Surrogate-model predictions for real and hypothetical materials (not calculations):

Al<sub>3</sub>Sc (111) deposited on diamond-structured C (110) | ML-r²SCAN+rVV10 with HSE06 band edges | electron injection barrier: 4.15 eV